ML estimates for known or invented materials.

Calculations on Sn2CaS3 [I4/mmm] with ML-r2SCAN meta-GGA yield an electron effective mass of 0.185 electron masses.